According to ML-r²SCAN+rVV10 with HSE06 band edges, the Ru(11-20)/1L Sb2Te3 junction (remark: this method failed a lab check) has a Schottky barrier Φn of -0.1 eV.